Estimated by a model fitted to DFT

We ran ML-estimated r²SCAN+rVV10 on an α-Ti$_3$SiC$_2$ (0001)/Cu3Au-type NbIr$_3$ (111) junction and found that its work of separation is 5.1 J/m².
We ran ML-estimated r²SCAN+rVV10 on Pnma Pt3Ge2(101) on Fm-3m PtIn2(111) and found that its work of separation is 1.73 J/m².
When a W5Si3-type V$_5$Si$_3$ (101)/cubic HoTl (111) junction is calculated with ML-estimated r²SCAN+rVV10, the work of separation is 2.95 J/m².
When P-3m1 Co2AlSi2(01-11) on Pnma Sb2S3(100) is calculated with ML-estimated r²SCAN+rVV10 (remark: this method failed a lab check: work of separation), the work of separation is 1.2 J/m².
When I-42d ZnSnSb2(101) on F-43m InSb(110) is calculated with ML-estimated r²SCAN+rVV10, the work of separation is 0.84 J/m².
When a tetragonal PaAs$_2$ (001)/MgCu2-type YPt$_2$ (110) junction is calculated with ML-estimated r²SCAN+rVV10, the work of separation is 2.36 J/m².
We ran ML-estimated r²SCAN+rVV10 on a tetragonal V$_3$B$_2$ (100)/body-centered cubic Na (100) junction and found that its work of separation is 1.55 J/m².
When an orthorhombic Cu$_3$Sn (001)/cubic Fe (110) junction is calculated with ML-estimated r²SCAN+rVV10, the work of separation is 3.12 J/m².
We ran ML-estimated r²SCAN+rVV10 on a cubic V$_3$Si (100)/rock-salt NbN (100) junction and found that its work of separation is 2.96 J/m².
When Pd (111) on top of YPO$_4$ (100) (zircon structure) is calculated with ML-estimated r²SCAN+rVV10 (remark: this method failed a lab check: a work of adhesion's change between two substrates), the work of separation is 0.84 J/m².
We ran ML-estimated r²SCAN+rVV10 on P21/m Pt6Si5(001) on Fm-3m Pb(100) and found that its work of separation is 1.83 J/m².
When P4/mmm MnPt(001) on P42/mnm TaO2(100) is calculated with ML-estimated r²SCAN+rVV10, the work of separation is 2.21 J/m².
When a hexagonal Tc (0001)/hexagonal Pd$_2$Ge (10$\bar{1}$0) junction is calculated with ML-estimated r²SCAN+rVV10, the work of separation is 3.58 J/m².
When a cubic GaN (110)/anti-K2NiF4-type Ca$_4$P$_2$O (101) junction is calculated with ML-estimated r²SCAN+rVV10, the work of separation is 1.37 J/m².
We ran ML-estimated r²SCAN+rVV10 on an orthorhombic Bi$_2$TeO$_6$ (010)/hexagonal ZnO (11$\bar{2}$0) junction and found that its work of separation is 2.22 J/m².
We ran ML-estimated r²SCAN+rVV10 on a tetragonal Zr$_3$Te (100)/scheelite-type SrZnF$_4$ (001) junction (remark: this method failed a lab check: work of separation) and found that its work of separation is 1.68 J/m².